K3ScNp2O9 (P-3m1) / ML-HSE06, on the structure from r2SCAN+U / optical dielectric constant 4.3
Cs3YAl2In4C8O20 (P-1, no. 2) / ML-r2SCAN / ε_∞ (r2SCAN) 3.0
SrMgF4 (P21/c, no. 14) / ML-r2SCAN / optical dielectric constant 2.1
SrPtO3 (R3, no. 146) / ML-HSE06 / optical dielectric constant 5.2
MgGaRhO4 (Imma, no. 74) / ML-r2SCAN / optical dielectric constant 4.8
YFe9IrO17 (Cmc21) / ML-HSE06 / optical dielectric constant 5.5
Cs4Y3BiS8 (C2/c) / ML-r2SCAN and r2SCAN+rVV10 / optical dielectric constant 5.1
Gd3Y13O24 (C2, no. 5) / ML-r2SCAN and HSE06 / optical dielectric constant 3.6
Li4YBO5 (Pnma, no. 62) / ML-HSE06 / optical dielectric constant 2.9
Al4SiC4 (Pnnm, no. 58) / ML-r2SCAN / optical dielectric constant 7.2
PtMnFe4O8 (P21/m, no. 11) / ML-HSE06 / optical dielectric constant 6.1
Cs6Ti2O7 (P21/c, no. 14) / ML-r2SCAN / ε_∞ (r2SCAN) 3.1
CaCrO4 (C2/m, no. 12) / ML-r2SCAN / ε_∞ (r2SCAN) 3.1
KAt (Fm-3m, no. 225) / ML-r2SCAN and r2SCAN+rVV10 / optical dielectric constant 3.1
KB21H18 (C2, no. 5) / ML-r2SCAN / optical dielectric constant 2.7
GaTaO4 (P-1, no. 2) / ML-r2SCAN / ε_∞ (r2SCAN) 4.3